{"compound": "monoclinic potassium cadmium gold sulfide K2CdAu4S4(001) surface", "space_group": "P21/m", "method": "ML-r²SCAN+rVV10", "ionization potential [eV]": 4.56}
{"compound": "orthorhombic titanium lead oxide TiPbO3(100) surface", "space_group": "Pnma", "method": "ML-r²SCAN", "ionization potential [eV]": 5.64}
{"compound": "monoclinic ZnSnSiO5(001) surface", "space_group": "P21/m", "method": "ML-r²SCAN", "ionization potential [eV]": 7.32}
{"compound": "rhombohedral bismuth aluminum oxide BiAlO3(0001) surface", "space_group": "R-3", "method": "ML-r²SCAN+U+rVV10", "ionization potential [eV]": 4.90}